Properties predicted by machine learning for known or invented materials:

Task: estimate the ML-r2SCAN meta-GGA result for As2PRh (#154) (calculated at 300 K).
Answer: lattice thermal diffusivity 7.0 mm²/s

Task: estimate the ML-r²SCAN+U shifted to the HSE06 gap result for Ba3Mn7O10 (#47).
Answer: E_onset (direct absorption, α = 10/μm) 4.06 eV